Surrogate-model predictions

crystal; method; remark; work of separation [J/m²]
YP(100) (Fm3̄m)/VIr₃(100) (Pm3̄m) junction; surrogate r2SCAN+rVV10; -; 3.22
Ta₂B(101) (I4/mcm)/Rh(100) (Fm3̄m) junction; surrogate r2SCAN+rVV10; -; 5.75
ScSe(100) (Fm3̄m)/MgO₂H₂(0001) (P3̄m1) junction; surrogate r2SCAN+rVV10; this method failed a lab check: work of separation; 0.3
K₂HgO₂(110) (I4/mmm)/CdSe(101̄0) (P6₃mc) junction; surrogate r2SCAN+rVV10; -; 0.53
Fm-3m InTe(100) on I-42d CuInTe2(001); surrogate r2SCAN+rVV10; this method failed a lab check: work of separation; 0.65
C2/m Pt3Si(110) on P6/mmm ScB2(10-11); surrogate r2SCAN+rVV10; -; 3.63
P21/c Ag2SiS3(10-1) on P-6m2 GaSe(0001); surrogate r2SCAN+rVV10; -; 0.26
Zr₅Si₃(101̄0) (P6₃/mcm)/Fe(110) (Im3̄m) junction; surrogate r2SCAN+rVV10; -; 4.26